Estimates for ideal, clean interfaces

Compound, Functional, Remark, Result
aluminum(111) (Fm-3m)/calcium pyroniobate (110) (Fd-3m), ML-r2SCAN+rVV10, this method failed a lab check: work of separation, separation work 0.69 J/m^2
bismuth(01-12) (R-3m)/RbHoSe2(10-14) (R-3m), ML-r2SCAN+rVV10, this method failed a lab check: work of separation, separation work 0.38 J/m^2
Pd3Sn(100) (Pm-3m)/cobalt(100) (Fm-3m), ML-r2SCAN+rVV10, -, separation work 3.64 J/m^2
CuZn(110) on Ta2Si(112) (CuAl2 structure), ML-r2SCAN+rVV10, "this method has passed no lab check, and failed one on pairs that react", ideal work of separation (W_sep) 3.18 J/m^2